1. P-6m2 GaSe(0001) on P-3m1 Ba5Ta4O15(0001): ML-r2SCAN+rVV10 (remark: this method failed a lab check) ideal work of separation 0.31 J/m²
2. Ca4SiGeSe8 (Ama2): ML-r2SCAN+rVV10 CBM effective mass 0.74 m0
3. R-3c CaCO3(10-14) on P-3m1 ZrSe2(0001): ML-r2SCAN+rVV10 with HSE06 band edges hole barrier from CaCO3 into ZrSe2 -1.42 eV
4. Pt3Cr (Pm-3m, #221), single Pt ↔ Cr site swap, charge: 0: ML-DFT (r2SCAN) total energy change on exchanging the positions of two nearby atoms 0.84 eV
5. CrCuSr2 (R3m, #160): ML-DFT (LDA) bulk modulus 26.0 GPa
6. KSbP2Se6 (P21), (100) surface: ML-DFT (r2SCAN) surface formation energy 0.13 J/m²
7. ordered Sr0.8Ca0.2Te (R-3m, #166): ML-hybrid DFT (HSE06) electronic contribution to the dielectric constant 5.44
8. zinc orthoarsenite (Pbam, #55): ML-hybrid DFT (HSE06) estimated E_gap 4.98 eV
9. Co3Na2F8(1 1 1) slab (C2/m, #12): ML-DFT (r2SCAN) surface formation energy 0.46 J/m²
10. MnLi4TeO6 (C2, #5): ML-r2SCAN+U valence-band hole effective mass 10.1 m0
11. Fe3Al3O8(0 1 0) slab (Pca21, #29): ML-DFT (r2SCAN) E_vac − E_VBM 4.57 eV
12. Zr3PoF7 (P1, #1): ML-r2SCAN+rVV10 CBM effective mass 5.1 m0